Surrogate-model predictions

Q: What does ML-predicted r2SCAN+rVV10 give for Fm-3m TaC(100) on P63/mmc RhTe(10-11)?
A: The work of separation is 1.7 J/m².

Task: estimate the ML-predicted r2SCAN+rVV10 result for TiAl(101) on HfSi2(101) (C49 structure) (remark: this method has passed no lab check, and failed one on pairs that react).
Answer: work of separation 3.1 J/m²